According to ML-HSE, Sb on Sn's site in Cd2SnSiAs4 (I-4) (remark: further charges may be stable) has a trap level Et − Ev (1+/0) of 0.91 eV.
According to ML-r2SCAN, quasi-harmonic to first order, MgY2Ta4O10 (Pnnm) has an αV/3 at 300 K (r2SCAN) of 5.8 ×10⁻⁶ K⁻¹.
At the ML-HSE06 with spin-orbit coupling where it matters, averaged at 300 K, over all directions level, Si19As4 (P3m1, No. 156) shows a HSE06 mean hole effective mass mh* of 0.39 m_e.
According to ML-r2SCAN+rVV10, Td-MoTe2/1L-ZrS3 has an unrelaxed work of separation W_sep of 0.29 J/m^2.
At the ML-RPBE level, the (1 1 2) facet of Ta2WCu intermetallic (P4/mmm, No. 123) shows a H adsorption energy (RPBE) of -0.83 eV.
At the ML-r2SCAN+rVV10 level, CsTa3Te14Rh17 (R3m, No. 160) shows a modulus of rigidity of 22.2 GPa.
At the ML-r2SCAN+rVV10 level, Rb5SnN3 (rubidium tin nitride) (P2_1/c, No. 14) (temperature: 300) shows an isotope-pure κph at T = 300 K, averaged over directions (BTE, r2SCAN) of 0.66 W/(m·K).
At the ML-r2SCAN+rVV10 with HSE06 band edges level, a chromium vacancy defect in HgCr2Se3S (Imm2, No. 44) (remark: further charges may be stable) shows a trap level Et − Ev (0/1-) of 0.50 eV.
At the ML-r2SCAN+rVV10 level, NaCr2S4 (sodium chromium sulfide) (P4/mbm, No. 127) shows an estimated band-gap energy of 0.00 eV.
At the ML-r²SCAN level, Pt2Si on c-BN(110) shows a specific interface energy γi of 3.73 J/m^2.
According to ML-r²SCAN, CuCr2O6 (copper chromium oxide) (P-31m, No. 162) has a bulk modulus of 189 GPa.
According to ML-r2SCAN+rVV10 with HSE06 band edges, arsenic substituting for selenium in InSbSe (Pm, No. 6) (in the growth that favours it most) (remark: further charges may be stable) has a formation energy for EF in the middle of the band gap of 0.55 eV.